trigonal silicon arsenide (SiAs) (P-3m1), interstitial H | an ML model of the study of a defect (r²SCAN, against HSE06's band edges) (remark: further charges may be stable) | formation energy of the defect with the Fermi level at mid-gap, under growth conditions that favour it 1.69 eV
K4W2OCl10 (I4/mmm) | ML-HSE | estimated electronic band gap 1.61 eV